Rough figures, taken from calculations and perturbed at random.

In the approximate r2SCAN+rVV10 with HSE06 band edges description of monolayer In2Se3-tet stacked on monolayer PtS2 (remark: this method failed a lab check: barrier for holes), the valence-band offset (PtS2 minus In2Se3-tet) is -1.15 eV.
Approximate r2SCAN (VASP, relaxed) puts the energy change on segregation from the bulk for Sn substituting for Si in plane 4 (site 1, 4 Si neighbors) at the a-Hf0.50Si0.50/Si interface, sample 4 at about 0.10 eV.
We report the approximate HSE binding energy for neutral defects (> 0 is attractive) for a complex of a Mg-on-Si substitution and a S-on-C substitution (MgSi–SC) in 4H-carborundum as 6.11 eV.
Approximate PBE0 binding energy for (V(Hf)–V(O))[+3] formed from V(Hf)[+1] + V(O)[+2] (> 0 is attractive) for a hafnium–oxygen divacancy (VHf–VO) in zircon-type hafnium(IV) silicate (remark: the host may rearrange around v_Hf–v_O(+3); v_Hf–v_O(+3) may not be converged; the host may rearrange around v_Hf(+1)): about 1.44 eV.
Modelling substitutional Se on Ge or Si sites at the Si/Si0.75Ge0.25(001) heterointerface (1.66×10¹⁴ per cm²) (remark: the alloy is an ordered stand-in) with approximate r²SCAN, one finds that the impurity segregation energy (interface minus bulk Si0.75Ge0.25) is 0.04 eV.
For the energy with respect to the main interfacial site when substituting for gallium in the fourth atomic layer of In0.5Ga0.5P for Mg replacing Al, Ga or In at the interface of In0.5Al0.5P grown on (001) In0.5Ga0.5P (1.55×10¹⁴ per cm²), the approximate HSE value is about 0.0 eV.
The metastable (+2/+1) thermodynamic transition level below the conduction band edge for a complex of a Se-on-As substitution and a H interstitial (Se(As)–H(i)) in zinc blende gallium monoarsenide, according to approximate HSE, is about 0.5 eV.
Using approximate HSE, we find that the impurity segregation energy (interface minus bulk GaSb) for the InAs/GaSb(001) heterojunction with an interfacial P_Sb defect (1.33×10¹⁴ per cm²) is -0.06 eV.
